ML estimates (not first-principles results)

Calculations on the interchange of one Ni atom and one Hf atom in Hf₃NiMn₄ (Immm) (charge: 0) with ML-r2SCAN yield an energy to exchange two nearby atoms of 1.62 eV.
With ML-r2SCAN, we obtain for the interchange of one Pt atom and one Zr atom in Zr₂Pt (I4/mmm) (charge: 0) an energy to exchange two nearby atoms of 2.56 eV.
Calculations on the interchange of one Sc atom and one Ag atom in Sc₂Mg₂Ag₃ (R-3m) (charge: 0) with ML-r2SCAN yield an energy to exchange two nearby atoms of 1.33 eV.
Calculations on the interchange of one Li atom and one Zr atom in Li₃ZrSb₅ (P6₃/mcm) (charge: 0) with ML-r2SCAN+rVV10 yield an energy to exchange two nearby atoms of 0.94 eV.
With ML-r2SCAN, we obtain for Ge and Sb on each other's sites in SbGe (Pnma) (charge: 0) an energy to exchange two nearby atoms of 0.73 eV.
With ML-r2SCAN, we obtain for the interchange of one Ti atom and one Ce atom in CeThTi₆O₁₆ (Cm) (charge: 0) an energy to exchange two nearby atoms of 0.89 eV.
Calculations on the interchange of one Y atom and one Cu atom in YCu₉In₂ (R-3m) (charge: 0) with ML-r2SCAN yield an energy to exchange two nearby atoms of 2.18 eV.
With ML-r2SCAN, we obtain for the interchange of one Hf atom and one Bi atom in Hf₃V₃Bi₄ (Pnma) (charge: 0) an energy to exchange two nearby atoms of 1.84 eV.
With ML-r2SCAN, we obtain for Rh and Na on each other's sites in NaRh2O4 (Fd-3m) (charge: 0) an energy to exchange two nearby atoms of 2.13 eV.
With ML-r2SCAN, we obtain for the interchange of one Y atom and one Ga atom in Y₃Ag₄Ga₂ (C2/m) (charge: 0) an energy to exchange two nearby atoms of 1.88 eV.
With ML-r2SCAN, we obtain for the interchange of one Cs atom and one Ge atom in CsTlGeF₆ (P312) (charge: 0) an energy to exchange two nearby atoms of 4.79 eV.
Calculations on the interchange of one U atom and one Se atom in U₂N₂Se (P-3m1) (charge: 0) with ML-r2SCAN yield an energy to exchange two nearby atoms of 8.82 eV.
Calculations on the interchange of one V atom and one Fe atom in iron tetrapolyvanadate (P2₁/c) (charge: 0) with ML-r2SCAN yield an energy to exchange two nearby atoms of 1.58 eV.
Calculations on the interchange of one Sn atom and one Zr atom in Hf₃Zr₂Sn (Cmmm) (charge: 0) with ML-r2SCAN yield an energy to exchange two nearby atoms of 0.74 eV.
With ML-r2SCAN, we obtain for the interchange of one N atom and one Zr atom in zirconium mononitride (P6₃/mmc) (charge: 0) an energy to exchange two nearby atoms of 12.59 eV.
Calculations on Au and In on each other's sites in SrAuIn (Pnma) (charge: 0) with ML-r2SCAN yield an energy to exchange two nearby atoms of 0.59 eV.
Calculations on the interchange of one Mg atom and one Si atom in Mg₄SiN₄ (P3) (charge: 0) with ML-r2SCAN yield an energy to exchange two nearby atoms of 2.13 eV.
With ML-r2SCAN, we obtain for the interchange of one N atom and one S atom in barium thiocyanate (P-1) (charge: 0) an energy to exchange two nearby atoms of 0.75 eV.
With ML-r2SCAN, we obtain for Pd and Al on each other's sites in SmPdAl (Pnma) (charge: 0) an energy to exchange two nearby atoms of 1.00 eV.
With ML-r2SCAN, we obtain for the interchange of one Ba atom and one Mo atom in barium molybdate (Pnna) (charge: 0) an energy to exchange two nearby atoms of 6.35 eV.
Calculations on the interchange of one Ga atom and one Y atom in YGaTeO₆ (Cmcm) (charge: 0) with ML-r2SCAN yield an energy to exchange two nearby atoms of 2.49 eV.
With ML-r2SCAN, we obtain for the interchange of one Ni atom and one Mn atom in Mn₃Ni (Pm-3m) (charge: 0) an energy to exchange two nearby atoms of 0.24 eV.
With ML-r2SCAN, we obtain for V and Ta on each other's sites in TaV2B4 (Immm) (charge: 0) an energy to exchange two nearby atoms of 0.35 eV.
With ML-r2SCAN, we obtain for the interchange of one Nb atom and one Tc atom in NbTcSi (P-62m) (charge: 0) an energy to exchange two nearby atoms of 1.00 eV.
With ML-r2SCAN+U, we obtain for the interchange of one Lu atom and one Mn atom in Lu₂Mn₂O₇ (Fd-3m) (charge: 0) an energy to exchange two nearby atoms of 3.70 eV.
Calculations on the interchange of one Au atom and one Mn atom in MnAgAuAl (F-43m) (charge: 0) with ML-r2SCAN yield an energy to exchange two nearby atoms of 0.15 eV.
With ML-r2SCAN+rVV10, we obtain for Cr and Te on each other's sites in CrTaTe4 (C2/m) (charge: 0) an energy to exchange two nearby atoms of 3.53 eV.
With ML-r2SCAN, we obtain for the interchange of one Fe atom and one Ga atom in Fe₃Ga (Fm-3m) (charge: 0) an energy to exchange two nearby atoms of 0.22 eV.
Calculations on the interchange of one As atom and one Si atom in Ga₁₁Si₁₈As₃ (P1) (charge: 0) with ML-r2SCAN yield an energy to exchange two nearby atoms of -0.04 eV.
With ML-r2SCAN, we obtain for Na and Ti on each other's sites in Na2Ti6O13 (C2/m) (charge: 0) an energy to exchange two nearby atoms of 2.03 eV.
With ML-r2SCAN, we obtain for the interchange of one Zn atom and one Sn atom in K₃Rb₃Zn₃Sn₂Ge (P-1) (charge: 0) an energy to exchange two nearby atoms of 0.79 eV.
With ML-r2SCAN, we obtain for the interchange of one Sr atom and one Bi atom in Sr₂Bi₂O₅ (P2₁/c) (charge: 0) an energy to exchange two nearby atoms of 1.08 eV.